* indium thallium fluoride InTlF4 (C2/c): ML-r2SCAN CBM effective mass 0.7 m0
* AlGaSb2 (001)–Ta5B6 interface: ML-r²SCAN with HSE06 band edges (remark: this method failed a lab check) n-type SBH 0.5 eV
* CsTlCdNiO4 (R3), V_O: an ML model of the study of a defect (r²SCAN, against HSE06's band edges) (remark: further charges may be stable) energy of formation of the defect with the Fermi energy at the gap centre, in the growth limit that favours it 0.3 eV
* intermetallic Gd2Ag2Ni (I4/mmm), neutral V_Gd, μ_Gd at the Gd-rich limit: ML-r2SCAN defect formation enthalpy ΔHf 2.4 eV
* MnCrMo2Se6O2 (P-1), at T = 300 K: ML-r²SCAN+U isotopically pure κph 15 W/m-K
* silver gallium carbide Ag3GaC (R32), (01-12)-oriented surface: ML-r2SCAN γ_surf 0.8 J m-2
* Al6Se5SO (C2/m): ML-DD-RSH-CAM with spin-orbit coupling estimated band gap 2.4 eV
* intermetallic Gd3In2GaAu11 (Immm): ML-r2SCAN estimated band gap 0.0 eV
* Pd3P2S8 (0001) covered by HfS3 (001): ML-r²SCAN+rVV10 with HSE06 band edges barrier height for holes going from HfS3 to Pd3P2S8 0.5 eV
* K3AuO (110) covered by LaYO3 (001): ML-r²SCAN+rVV10 with HSE06 band edges barrier height for holes going from LaYO3 to K3AuO -1.3 eV
* amorphous In60Sn24Ga16 oxide: ML-r²SCAN+rVV10 (remark: a learned potential made the glass) ρ 6.6 g cm⁻³
* Sr8ZrSn7O24 (I4mm): ML-HSE06 high-frequency dielectric constant ε∞ 3.8